Predictions of a model fitted to DFT:

ML-r2SCAN+rVV10 run on Mg4Te3Se (space group P-4m2), (201) surface, from the bulk band edges finished: ionisation energy = 6.1 eV
ML-r²SCAN run on Al2Ba3O6(103) surface (space group I4/mmm), from the bulk band edges finished: ionisation energy = 3.5 eV
ML-HSE06 run on cubic ThP2O7(110) surface, from the bulk band edges finished: ionisation energy = 9.8 eV
ML-HSE06 run on Sr2SbF (space group P4/nmm), (112) surface, from the bulk band edges finished: ionisation energy = 3.3 eV
ML-HSE06 run on monoclinic CsH2PO4(001) surface (space group P21/m), from the bulk band edges finished: ionisation energy = 7.6 eV
ML-r²SCAN run on Ti3Bi4O12(010) surface (space group Cc), from the bulk band edges finished: ionisation energy = 6.5 eV
ML-r²SCAN run on Li6Ti2O7 (space group P-1), (001) surface, from the bulk band edges finished: ionisation energy = 5.0 eV
ML-HSE06 run on In10SnS14 (space group Pm), (110) surface, from the bulk band edges finished: ionisation energy = 6.0 eV